Na8As2Se (C2/m), Mn on Na's site / an ML model of the study of a defect (r2SCAN+rVV10, against HSE06's band edges) (remark: further charges may be stable) / defect's formation energy in mid-gap, under the growth that favours it 0.40 eV
BaP3 (C2/m), interstitial Zn atom, in the growth that favours it most / ML-r2SCAN+rVV10 with HSE06 band edges (remark: further charges may be stable) / formation energy with Fermi level in mid gap 1.58 eV
NaSm3SiS7 (P63), interstitial H, in the growth that favours it most / ML-r2SCAN with HSE06 band edges (remark: further charges may be stable) / formation energy with Fermi level in mid gap 1.58 eV
SiC (P63mc), Cl on C's site, in the growth that favours it most / ML-r2SCAN with HSE06 band edges (remark: further charges may be stable) / formation energy with Fermi level in mid gap 6.23 eV
TiO2 (Pbca), Rh on Ti's site, in the growth that favours it most / ML-r2SCAN with HSE06 band edges (remark: further charges may be stable) / formation energy with Fermi level in mid gap 0.69 eV
NaZr5N7 (Cmcm), N vacancy defect, in the growth that favours it most / ML-r2SCAN with HSE06 band edges (remark: further charges may be stable) / formation energy with Fermi level in mid gap -0.41 eV
CuAuF6 (P2_1/c), F vacancy defect, in the growth that favours it most / ML-r2SCAN with HSE06 band edges (remark: further charges may be stable) / formation energy with Fermi level in mid gap 0.77 eV
LaN (P63mc), Co on La's site / an ML model of the study of a defect (r2SCAN, against HSE06's band edges) (remark: further charges may be stable) / defect's formation energy in mid-gap, under the growth that favours it 2.64 eV
RbHf2Mg3MoN7 (I4mm), Rb vacancy defect, in the growth that favours it most / ML-r2SCAN with HSE06 band edges (remark: further charges may be stable) / formation energy with Fermi level in mid gap 1.38 eV
Th3As2N2 (R-3m), As vacancy defect, in the growth that favours it most / ML-r2SCAN with HSE06 band edges (remark: further charges may be stable) / formation energy with Fermi level in mid gap -0.06 eV
Ra2NbO2(SeO3)2Cl (P2_1), Cl-on-O antisite defect, in the growth that favours it most / ML-r2SCAN with HSE06 band edges (remark: further charges may be stable) / formation energy with Fermi level in mid gap 1.33 eV
SrCa6MgO8 (P-42m), substitutional Ag on the Mg site, in the growth that favours it most / ML-r2SCAN+rVV10 with HSE06 band edges (remark: further charges may be stable) / formation energy with Fermi level in mid gap 0.21 eV